Approximate values from a learned model for materials that may not exist (not first-principles results):

We ran ML-DFT-r2SCAN on YScPt$_2$ [P4/mmm] and found that its ħω_p is 6.6 eV.
We ran ML-DFT-r2SCAN on BaRuIn$_2$Ga [P4/mmm] and found that its ħω_p is 2.9 eV.